| Crystal | Space group | Functional | Remark | Result |
|---|---|---|---|---|
| ZnCdSe (Zn content 56.25%)/InP interface, strained to In₀.₆₈₇₅Ga₀.₃₁₂₅As (001) | - | ML-HSE06 with spin–orbit coupling | this method failed a lab check | conduction band offset E_c(InP) − E_c(Zn₀.₅₆₂₅Cd₀.₄₃₇₅Se) -0.03 eV |
| Cs₂Sc₂Po₃O | P6₃/mmc | ML-r2SCAN+rVV10 | - | bulk elastic modulus 31.7 GPa |